# Output of a DFT surrogate (not calculations)

Calculations on Mg5Zr4Ag3IrRh (space group P4/nmm, no. 129) with ML-DFT-r2SCAN yield a plasma energy ħω_p of 3.5 eV.

Calculations on CuF3 (copper fluoride) (space group R-3c, no. 167) with ML-DFT-r2SCAN (remark: without LO-TO splitting) yield a highest-frequency Γ mode without LO–TO splitting of 563 cm^-1.

With ML-DFT-HSE06, we obtain for SrCd2Sb2 (strontium cadmium antimonide) (space group P-3m1, no. 164) an electronic contribution to the dielectric constant of 12.

With ML-DFT-HSE06, we obtain for Rb4O2BiSb (space group P2_1/m, no. 11) a predicted E_gap of 1.6 eV.

Calculations on nitrogen on the oxygen site in AgAlO2 (silver aluminum oxide) (space group Pna2_1, no. 33) with ML-r2SCAN with HSE06 band edges (remark: further charges may be stable) yield a (0/−1) level relative to the valence band maximum of 2.1 eV.

Calculations on NiZnPtO4 (nickel zinc platinum oxide) (space group P1, no. 1) with ML-r2SCAN+U yield a formation enthalpy of -1.1 eV/atom.

With ML-r2SCAN+rVV10 with HSE06 band edges, we obtain for Fm-3m CsH(100) on Pmmm KAuO2(011) an Ev(CsH) - Ev(KAuO2) of 1.4 eV.

Calculations on chlorine on the oxygen site in BaAl2Ge2O8 (space group C2/c, no. 15) (at the defect's most favorable μ limit) with ML-r2SCAN with HSE06 band edges (remark: further charges may be stable) yield a defect formation energy at mid-gap of 1.2 eV.

Calculations on amorphous As0.65Te0.22Ge0.09Sb0.04 with an ML model of a learned potential yield a ρ of 5.0 g/cm^3.

Calculations on Zr4Ag4Sb3AsO20 (space group P2_1/m, no. 11) with ML-DFT-r2SCAN yield a formation enthalpy of -2.0 eV/atom.

With ML-DFT-r2SCAN, we obtain for a NiB contact to Si(111), with Ca segregated at the interface an interface energy of 0.2 J m-2.

Calculations on Cu(111) on top of MoSi2(001) (molybdenum disilicide structure) with ML-r2SCAN+rVV10 (remark: this method failed a lab check) yield a work of separation (WoS) of 3.3 J m-2.